Within ML-r²SCAN with HSE06 band edges, V_Sn in SnZrO4 (I41/a) (remark: further charges may be stable) is found to have a transition level ε(0/-) measured from the VBM of 1.9 eV.

Zr3Y4O12 (P21212) was studied in ML-r²SCAN and HSE06, where its static k value equals 21.

The iridium–titanium anti-site defect pair in IrTi3 (Pm-3n) (charge: 0) was studied in ML-r2SCAN meta-GGA, where its E_f (close antisite pair) equals 1.2 eV.

DyZr3N2 (Imm2) was studied in ML-r2SCAN meta-GGA, where its plasma energy equals 2.9 eV.